Formula; Method; Remark; Electron barrier [eV]
Hf3Ge2/ZnSe(110); ML-r2SCAN with HSE06 band edges; this method failed a lab check; 0.6
Ni2In on AlP(001); ML-r2SCAN with HSE06 band edges; this method failed a lab check; 0.8
NbPd3/Ga2AsSb(001); ML-r2SCAN with HSE06 band edges; this method failed a lab check; 0.2
ScB2 on ZnO(0001); ML-r2SCAN with HSE06 band edges; this method failed a lab check; -0.5
Be/c-BN(001); ML-r2SCAN with HSE06 band edges; this method failed a lab check; 3.0
MoAl5/InP(001); ML-r2SCAN with HSE06 band edges; this method failed a lab check; 0.2
Ti4P3/ZnTe(110); ML-r2SCAN with HSE06 band edges; this method failed a lab check; 1.1
NbGa3/Si(111); ML-r2SCAN with HSE06 band edges; this method failed a lab check; 0.5
YCo2/GaAs(001); ML-r2SCAN with HSE06 band edges; this method failed a lab check; 0.3
Y5Sn3 on ZnO(10-10); ML-r2SCAN with HSE06 band edges; this method failed a lab check; -0.2
LaPb3 on GaAs(001); ML-r2SCAN with HSE06 band edges; this method failed a lab check; 0.3
Pd5In3/ZnTe(001); ML-r2SCAN with HSE06 band edges; this method failed a lab check; 1.2
ScNiSi/β-Ga2O3(010); ML-r2SCAN with HSE06 band edges; this method failed a lab check; 0.2
La2Sb/AlN(0001); ML-r2SCAN with HSE06 band edges; this method failed a lab check; 1.7
WB2/β-Ga2O3(100); ML-r2SCAN with HSE06 band edges; this method failed a lab check; 0.3
IrSn/H-terminated diamond(110); ML-r2SCAN with HSE06 band edges; this method failed a lab check; 4.9
CoSi2/c-BN(001); ML-r2SCAN with HSE06 band edges; this method failed a lab check; 3.1
Sc3RuC4/InGaP2(110); ML-r2SCAN with HSE06 band edges; this method failed a lab check; 0.7
Ni2B/diamond(001); ML-r2SCAN with HSE06 band edges; this method failed a lab check; 4.5
NiAs2 on Ge(110); ML-r2SCAN with HSE06 band edges; this method failed a lab check; 0.6
LaIr5/β-Ga2O3(100); ML-r2SCAN with HSE06 band edges; this method failed a lab check; 0.4
IrGe/c-BN(001); ML-r2SCAN with HSE06 band edges; this method failed a lab check; 3.5
YS/InP(001); ML-r2SCAN with HSE06 band edges; this method failed a lab check; 0.4
V2Ga5/GaSb(110); ML-r2SCAN with HSE06 band edges; this method failed a lab check; 0.4